Estimated by a model fitted to DFT

At the ML-estimated r2SCAN+rVV10 level, the interface between RuAl(110) and B-ended aluminium diboride-type NbB2(0001) (remark: this method has passed no lab check, and failed one on pairs that react) shows a work of separation of 4.31 J/m².
At the ML-estimated r2SCAN+rVV10 level, rhombohedral RhF3(01-12) covered by orthorhombic CdP2(010) shows a work of separation of 1.3 J/m².
At the ML-estimated r2SCAN+rVV10 level, hexagonal ZrTe(11-20) covered by cubic RhSi(111) shows a work of separation of 2.64 J/m².
According to ML-estimated r2SCAN+rVV10, cubic LiBr(110) covered by W(111) (Im-3m) (remark: this method failed a lab check: work of separation) has a work of separation of 0.73 J/m².
At the ML-estimated r2SCAN+rVV10 level, P63/mmc Ti3Al(0001) on P63/mmc Os(0001) shows a work of separation of 5.64 J/m².
At the ML-estimated r2SCAN+rVV10 level, rhombohedral AlF3(10-11) covered by cubic Pt(111) (remark: this method failed a lab check: work of separation) shows a work of separation of 0.42 J/m².
At the ML-estimated r2SCAN+rVV10 level, Im-3m W(111) on P-421c Pd4Se(001) shows a work of separation of 5.07 J/m².
According to ML-estimated r2SCAN+rVV10, hexagonal ZrNi3(10-10) covered by cubic Cu3Au(100) has a work of separation of 3.91 J/m².
At the ML-estimated r2SCAN+rVV10 level, Ce(001) on LaScO3(100) (orthorhombic perovskite structure) (remark: this method failed a lab check: a work of adhesion's change between two substrates) shows a work of separation of 1.7 J/m².
At the ML-estimated r2SCAN+rVV10 level, orthorhombic Na2S5(110) covered by orthorhombic CrB4(100) (remark: this method failed a lab check: work of separation) shows a work of separation of 2.61 J/m².
According to ML-estimated r2SCAN+rVV10, rhombohedral KYS2(0001) covered by tetragonal MnGa(001) (remark: this method failed a lab check: work of separation) has a work of separation of 0.23 J/m².
According to ML-estimated r2SCAN+rVV10, hexagonal InN(11-20) covered by hexagonal NiSb(10-11) (remark: this method failed a lab check: work of separation) has a work of separation of 1.83 J/m².
According to ML-estimated r2SCAN+rVV10, cubic BeS(100) covered by orthorhombic Sr3SiO(010) has a work of separation of 2.19 J/m².
At the ML-estimated r2SCAN+rVV10 level, I4/mmm TiAl3(101) on P63mc CdBr2(0001) (remark: this method failed a lab check: work of separation) shows a work of separation of 0.38 J/m².
At the ML-estimated r2SCAN+rVV10 level, cubic ZnS(100) covered by trigonal Sm2O2Se(01-11) shows a work of separation of 0.67 J/m².
According to ML-estimated r2SCAN+rVV10, P-3m1 La2O2S(0001) on I41/a SrWO4(101) has a work of separation of 0.75 J/m².
At the ML-estimated r2SCAN+rVV10 level, tetragonal CaCrO4(100) covered by orthorhombic Cu2SnTe3(101) (remark: this method failed a lab check: work of separation) shows a work of separation of 0.51 J/m².
At the ML-estimated r2SCAN+rVV10 level, tetragonal LaOBr(001) covered by tetragonal BaCu2O2(001) shows a work of separation of 0.47 J/m².
According to ML-estimated r2SCAN+rVV10, K(110) on Li2O(111) (antifluorite structure) (remark: this method failed a lab check: a work of adhesion's change between two substrates) has a work of separation of 0.2 J/m².
At the ML-estimated r2SCAN+rVV10 level, monoclinic MgV2O6(001) covered by cubic Ni(111) (remark: this method failed a lab check: work of separation) shows a work of separation of 1.33 J/m².
At the ML-estimated r2SCAN+rVV10 level, orthorhombic TiSi(210) covered by tetragonal Nb3Si(100) shows a work of separation of 3.59 J/m².
According to ML-estimated r2SCAN+rVV10, rhombohedral BaTiF6(10-10) covered by cubic Cs2ZrCl6(100) has a work of separation of 0.3 J/m².
At the ML-estimated r2SCAN+rVV10 level, cubic RbBr(100) covered by cubic TmTl(110) (remark: this method failed a lab check: work of separation) shows a work of separation of 0.44 J/m².
At the ML-estimated r2SCAN+rVV10 level, cubic Rb2Se(110) covered by cubic SrF2(110) shows a work of separation of 0.61 J/m².
According to ML-estimated r2SCAN+rVV10, rhombohedral B6P(0001) covered by hexagonal Ti(10-11) (remark: this method failed a lab check: work of separation) has a work of separation of 5.34 J/m².
At the ML-estimated r2SCAN+rVV10 level, orthorhombic TiGe2(010) covered by orthorhombic Zr3AlN(010) shows a work of separation of 3.33 J/m².
According to ML-estimated r2SCAN+rVV10, orthorhombic AlO2H(100) covered by monoclinic La2Si2O7(001) has a work of separation of 0.96 J/m².
At the ML-estimated r2SCAN+rVV10 level, orthorhombic ScGe(010) covered by hexagonal NbAu2(10-10) shows a work of separation of 2.98 J/m².
According to ML-estimated r2SCAN+rVV10, Cmcm ScGe(001) on P63/mmc Mg(10-10) has a work of separation of 1.53 J/m².
According to ML-estimated r2SCAN+rVV10, Pm-3m HoRh(110) on R3c BiFeO3(11-20) (remark: this method failed a lab check: work of separation) has a work of separation of 3.25 J/m².
According to ML-estimated r2SCAN+rVV10, tetragonal MgSiAs2(001) covered by trigonal Ag2BaS2(10-11) has a work of separation of 0.43 J/m².
At the ML-estimated r2SCAN+rVV10 level, Pnnm CuSe2(010) on I-4 Ti3Ge(110) shows a work of separation of 3.06 J/m².